ML estimates (not first-principles results)

We ran ML-r2SCAN on monoclinic DyThInAs10O26 (P2/m, no. 10) (remark: 4f levels left out) and found that its estimated derivative of the smallest direct gap with respect to ln V is -0.80 eV.
We ran ML-r2SCAN on orthorhombic ZrNiAs (Pnma, no. 62) (remark: probably metallic, and in good metals electrons carry most of the heat) and found that its amorphous limit of the lattice thermal conductivity is 1.08 W/(m·K).
When trigonal C3H7MnNO6 (P3m1, no. 156) is calculated with ML-r2SCAN+U and HSE06, the (e_31,f²/ε)_max is 0.90 GPa.
We ran ML-r2SCAN+rVV10 on SiO2 (01-11) [P3_221] on top of CaSe (100) [Fm-3m] and found that its dipole-induced potential shift at the interface is 2.44 eV.